Rough figures, taken from calculations and perturbed at random

At the approximate HSE06 level, B on C's site next to a vacancy of Si in 4H-SiC (P63mc) (remark: B_C–v_Si(0) can rearrange into a lower defect; B_C–v_Si(-1) can rearrange into a lower defect; B_C–v_Si can rearrange into a lower defect) shows a (0/-) defect level below the bottom of the conduction band of 2.15 eV.